Surrogate-model predictions for possibly hypothetical materials

Calculations on monoclinic Li2Mg(SeO3)2 (C2/m, monoclinic) with ML-r²SCAN yield a predicted electronic band gap of 4.60 eV.
Calculations on triclinic Ag2Cr3Zr4Si3O24 (P1, triclinic) with ML-r²SCAN yield a static dielectric constant ε0 of 10.9.
Calculations on MgNiSiO4 (Pnma) with ML-r2SCAN+U yield a shear modulus μ of 83 GPa.
With ML-r2SCAN+rVV10 with HSE06 band edges, we obtain for I4/mmm In(101) on I4/mmm Dy2O2Te(102) (remark: this method failed a lab check; 4f levels left out) an n-SBH of 0.60 eV.